Predictions of a model fitted to DFT for known or invented materials (not calculations):

Calculations on Al3SbO7 (#156) with ML-HSE06 yield an estimated band gap of 4.55 eV.
Calculations on LaFe2O4Cl (#2) with an ML model of an optimally tuned hybrid with spin-orbit coupling yield an estimated band gap of 3.81 eV.
With ML-HSE06, we obtain for SmCdPb (#186) (remark: 4f levels left out) an estimated band gap of 0.00 eV.
Calculations on CuMoS2 (#11) with ML-HSE06 yield an estimated band gap of 0.15 eV.
Calculations on SrBiBSe4 (#12) with ML-DD-r2SCANH with spin-orbit coupling yield an estimated band gap of 2.00 eV.
With ML-HSE06, we obtain for TlPbI2Br (#74) an estimated band gap of 2.69 eV.
Calculations on ordered K0.125Na0.875La2PS2 (#13) with ML-DD-r2SCANH with spin-orbit coupling yield an estimated band gap of 1.39 eV.
Calculations on Cs8Cd9Se15 (#8) with ML-HSE06 yield an estimated band gap of 1.96 eV.
With ML-HSE06, we obtain for GaB2SeS3 (#166) an estimated band gap of 2.51 eV.
With ML-HSE06, we obtain for ScTi13Ag5Se28 (#6) an estimated band gap of 0.00 eV.
Calculations on Cs2BaZn4Ga4Nb8O32 (#3) with ML-HSE06 yield an estimated band gap of 4.56 eV.
Calculations on KBaHgAs (#216) with ML-HSE06 yield an estimated band gap of 1.27 eV.